Machine-learning estimates, not calculations

surrogate r2SCAN+rVV10 run on Pt3Sn (111)/MoSi-terminated Mo3Si (001) (remark: this method has passed no lab check, and failed one on pairs that react) finished: work of separation (WoS) = 3.73 J m-2
surrogate r2SCAN+rVV10 run on cubic RbBr (110)/tetragonal RbAlF4 (001) interface finished: work of interfacial separation = 0.22 J m-2
surrogate r2SCAN+rVV10 run on orthorhombic TiSi (210)/rock-salt InTe (100) interface finished: work of interfacial separation = 1 J m-2
surrogate r2SCAN+rVV10 run on hexagonal Cr2AlC (0001)/zinc-blende ZnTe (111)B interface (remark: this method failed a lab check: work of separation) finished: work of interfacial separation = 2.54 J m-2
surrogate r2SCAN+rVV10 run on orthorhombic ScSi (010)/rhombohedral RbTbSe2 (10-11) interface (remark: this method failed a lab check: work of separation) finished: work of interfacial separation = 0.68 J m-2
surrogate r2SCAN+rVV10 run on rhombohedral PdCoO2 (0001)/tetragonal V3B2 (110) interface finished: work of interfacial separation = 6.01 J m-2
surrogate r2SCAN+rVV10 run on cubic CuBr (110)/tetragonal CdSiAs2 (110) interface finished: work of interfacial separation = 0.84 J m-2
surrogate r2SCAN+rVV10 run on CaCu5-type YCo5 (10-10)/orthorhombic Mo2C (010) interface finished: work of interfacial separation = 4.53 J m-2
surrogate r2SCAN+rVV10 run on hexagonal SrAg5 (0001)/cubic ScAl3 (110) interface finished: work of interfacial separation = 2.11 J m-2
surrogate r2SCAN+rVV10 run on hexagonal SrAg5 (10-10)/orthorhombic ScGe (111) interface finished: work of interfacial separation = 1.53 J m-2
surrogate r2SCAN+rVV10 run on L10 MnPt (101)/cubic SrTe (100) interface (remark: this method failed a lab check: work of separation) finished: work of interfacial separation = 1.12 J m-2
surrogate r2SCAN+rVV10 run on tetragonal TiGa3 (001)/cubic HfN (100) interface finished: work of interfacial separation = 2.15 J m-2
surrogate r2SCAN+rVV10 run on cubic HfW2 (111)/orthorhombic Fe3C (010) interface finished: work of interfacial separation = 5.55 J m-2
surrogate r2SCAN+rVV10 run on R-3m PdCoO2(01-12) on Pm-3m TbMg(100) finished: work of interfacial separation = 3.97 J m-2
surrogate r2SCAN+rVV10 run on monoclinic Ag2SiS3 (001)/cubic ScPtSb (100) interface finished: work of interfacial separation = 1.41 J m-2
surrogate r2SCAN+rVV10 run on rhombohedral KLuS2 (10-14)/tetragonal AgYTe2 (100) interface finished: work of interfacial separation = 0.27 J m-2